Rough figures, taken from calculations and perturbed at random.

For a system consisting of F on O's site next to Y on La's site in hexagonal La2O3 (P-3m1), the approximate r²SCAN lowest energy found at a separation of 5.15 Å relative to the nearest-neighbor pair (charge state +1) is about 0.1 eV.
If approximate r²SCAN+rVV10 with HSE06 band edges is used for the 2D heterostructure bismuth oxychloride/SiH (remark: this method failed a lab check: barrier for holes), the resulting VBM of SiH relative to BiOCl is 2.78 eV.
Approximate r²SCAN with HSE06 band edges puts the p-type Schottky barrier for V3B2 in contact with 3C-SiC(100) (remark: this method failed its lab check) at about 1.8 eV.
Our approximate r²SCAN estimate of the three-dimensional migration energy for interstitial Sn (Sn_i) diffusion in germanium (Ge) (charge state 0) (remark: The lowest form's or the saddle's largest moves, in the smaller cell and then in HSE06, add up to over 0.8 Å, so HSE06's value is less sure) is about 0.78 eV.
For the pairing energy for (Ga_Al-Si_Al)⁺ from Ga_Al⁰ + Si_Al⁺ (positive means attraction) for a complex of a Ga-on-Al substitution and a Si-on-Al substitution in theta-aluminum oxide (C2/m), the approximate PBE0 value is 0.10 eV.
Within approximate PBE0, the (+/0) charge transition level above the VBM for Zr on Al's site next to a vacancy of N in wurtzite AlN (P63mc) comes to 3.5 eV.
If you need the lowest energy found at a separation of 4.65 Å relative to the nearest-neighbor pair (charge state -1) for a complex of an O vacancy and a Sc vacancy in cubic scandia, approximate r²SCAN gives 1.36 eV.
Based on approximate HSE06 (VASP, unrelaxed, k points: 2, spin orbit: False), the ΔE_seg (bulk reference) for Sn substituting for Si in plane 4 (site 1, 4 Si neighbors) at the a-Mo0.33Si0.67/Si interface, sample 3 is estimated at about 0.13 eV.
Approximate PBE0 | a complex of a C-on-N substitution and a N vacancy in beta-silicon nitride | pairing energy for (C_N-V_N)⁻ from C_N⁻ + V_N⁰ (positive means attraction) | about 0.1 eV
Based on approximate HSE, the pairing energy for (F_S-F_S)⁰ from F_S⁰ + F_S⁰ (positive means attraction) for a complex of a F-on-S substitution and a F-on-S substitution in 2H-molybdenum disulphide is estimated at about 0.34 eV.
What does approximate r²SCAN give for the highest transition-state energy among solute hops of the W–vacancy pair moving on the Co sublattice in fluorite-type cobalt disilicide? about 2.57 eV.
Note that the approximate HSE 2D migration barrier in the (0 0 1) plane for interstitial Li (Li_i) diffusion in 4H-silicon carbide (charge state +1) is 1.7 eV.
The approximate r²SCAN data give the upper-bound migration barrier for 3D percolation for Sb migration by the interstitial mechanism in LiTaO3 (R3c, rhombohedral, charge +3) as 5.1 eV.
Approximate r²SCAN predicts the partitioning energy (bulk In0.5Al0.5As minus bulk InP) for Be incorporated on Al or In sites at the In0.5Al0.5As/InP(001) heterojunction interface (at a coverage of 1.43 × 10¹⁴ atoms cm⁻²) to be about -0.17 eV.
For the P-6m2 tungsten carbide (10-10)/Im-3 iridium triphosphide (100) interface (remark: this method failed a lab check: work of separation), we find the approximate r²SCAN+rVV10 work of separation W_sep to be about 3.34 J/m^2.
